Estimates from a network trained on simulations for known or invented materials (not first-principles results)

CdGeSbP [Cc] | ML-r2SCAN with spin–orbit coupling | spin splitting of the valence band 47.25 meV
CaTl3SnSb2P11 [P21/m] | ML-r2SCAN with spin–orbit coupling | spin splitting of the valence band 0.00 meV
Rb4Y2Te5 [P1] | ML-r2SCAN with spin–orbit coupling | spin splitting of the valence band 1.32 meV
RbThSe2F [P21/m] | ML-r2SCAN with spin–orbit coupling | spin splitting of the valence band 0.00 meV
B20H34N4O18U2 [P-1] | ML-r2SCAN with spin–orbit coupling | spin splitting of the valence band 0.00 meV
Fr2PdBr2Cl4 [I4/mmm] | ML-r2SCAN with spin–orbit coupling | spin splitting of the valence band 0.00 meV
Ra2Ag2CaO2Se2 [I4/mmm] | ML-r2SCAN with spin–orbit coupling | spin splitting of the valence band 0.00 meV
Cs2SiB4S9 [C2] | ML-r2SCAN with spin–orbit coupling | spin splitting of the valence band 0.80 meV